Estimates for ideal, clean interfaces

| Crystal | Theory | Remark | Result |
|---|---|---|---|
| monoclinic TaON(100) covered by tetragonal BaSrTi₂O₆(110) [perovskite (100)] | ML-predicted r2SCAN+rVV10 | - | ideal work of separation (W_sep) 0.9 J/m2 |
| body-centered cubic Nb(100) covered by cubic MgPd(110) | ML-predicted r2SCAN+rVV10 | - | ideal work of separation (W_sep) 2.9 J/m2 |
| Ni(001) on N-ended MoN(11−20) (δ-MoN structure) | ML-predicted r2SCAN+rVV10 | this method has passed no lab check, and failed one on pairs that react | separation work 2.7 J/m2 |
| W₂C(111)–CuZn(110) interface | ML-predicted r2SCAN+rVV10 | this method has passed no lab check, and failed one on pairs that react | separation work 3 J/m2 |
| cubic LaCd(111) covered by hexagonal Hf₃Al₃C₅(0001) | ML-predicted r2SCAN+rVV10 | - | ideal work of separation (W_sep) 2.4 J/m2 |
| P63/mmc Ti2InN(0001) on Fm-3m HoTe(100) | ML-predicted r2SCAN+rVV10 | - | ideal work of separation (W_sep) 2.3 J/m2 |
| Fm-3m Pb(111) on P3121 BiPO4(0001) | ML-predicted r2SCAN+rVV10 | this method failed a lab check: work of separation | ideal work of separation (W_sep) 0.7 J/m2 |
| orthorhombic CaNb₂O₄(011) covered by cubic FeCo(110) | ML-predicted r2SCAN+rVV10 | this method failed a lab check: work of separation | ideal work of separation (W_sep) 1.9 J/m2 |
| tetragonal Cu₂ZnSiTe₄(110) covered by antifluorite K₂S(110) | ML-predicted r2SCAN+rVV10 | - | ideal work of separation (W_sep) 0.6 J/m2 |
| face-centered cubic Pd(111) covered by cubic ZrN(100) | ML-predicted r2SCAN+rVV10 | - | ideal work of separation (W_sep) 3.5 J/m2 |
| P63/mmc Tm(0001) on Pnma PbBr2(001) | ML-predicted r2SCAN+rVV10 | this method failed a lab check: work of separation | ideal work of separation (W_sep) 1.9 J/m2 |
| Fd-3m TiW(100) [bcc (100)] on P42/mnm MgF2(110) | ML-predicted r2SCAN+rVV10 | this method failed a lab check: work of separation | ideal work of separation (W_sep) 1 J/m2 |
| bcc Cs(110) covered by cubic LuMg(110) | ML-predicted r2SCAN+rVV10 | - | ideal work of separation (W_sep) 0.5 J/m2 |
| P63/mmc Ta4AlC3(0001) on F-43m GaP(100) | ML-predicted r2SCAN+rVV10 | this method failed a lab check: work of separation | ideal work of separation (W_sep) 3.3 J/m2 |
| face-centered cubic Pd(100) covered by tetragonal VNi₃(112) | ML-predicted r2SCAN+rVV10 | - | ideal work of separation (W_sep) 4.4 J/m2 |
| trigonal SiO₂(011̄1) covered by cubic RhSi(110) | ML-predicted r2SCAN+rVV10 | this method failed a lab check: work of separation | ideal work of separation (W_sep) 1.6 J/m2 |